Learned estimates of DFT results for known or invented materials (not first-principles results)

When Cd4Nb2O9 [P3c1] is calculated with ML-HSE06 hybrid DFT, the estimated band gap in the presence of spin-orbit coupling is 3.62 eV.

When CrMoNCl8 [P21] is calculated with ML-r²SCAN+U+rVV10, the elastic constant C66 is 7.1 GPa.